Estimated by a model fitted to DFT

rutile IrO2(110) on a rhombohedral CuInO2(01-12) substrate
functional: ML-r2SCAN+rVV10
remark: this method failed a lab check: work of separation
work of separation per unit area: 2.4 J/m²